Properties predicted by machine learning for materials that may not exist

Calculations on HLi4Pb2 in Cmmm, no. 65 with ML-r2SCAN yield a longitudinal sound velocity of 3.1 km s⁻¹.
With ML-r2SCAN, we obtain for NaNbO8P2 in P21/c, no. 14 a crystal binding energy relative to isolated atoms of 5.7 eV atom⁻¹.
With ML-r²SCAN+rVV10, we obtain for BaC2F6O6S2 in C2/c, no. 15 a highest zone-centre LO frequency of 1369 cm⁻¹.
Calculations on As4NiSn2Zn in P-3m1, no. 164 with ML-r²SCAN+rVV10 yield an avg. Im ε_inter for λ from 800 to 2500 nm of 26.
With ML-r2SCAN, we obtain for the (11-20) surface plane of Ba13La2O48Ti16 in R3m, no. 160 an occupied surface-state energy relative to the VBM of 0.19 eV.
Calculations on WReAlSi3 in Amm2 with ML-r2SCAN yield an elastic constant C12 of 134 GPa.
Calculations on a substitutional F impurity at the S site (FS) in AgAlP2S6 in Fdd2, no. 43 (at the defect's most favorable μ limit) with ML-r²SCAN with HSE06 band edges (remark: further charges may be stable) yield an E_f(q = +1, E_F = E_VBM) of 0.3 eV.
With ML-r2SCAN, we obtain for S2Sc2Se in I41md, no. 109 a ⟨ħω_LO⟩ of 42 meV.